{"compound": "Pt(001) on NaCl(110) (rock salt structure)", "method": "ML-r2SCAN+rVV10 with HSE06 band edges", "barrier height ΦBn [eV]": 3.14}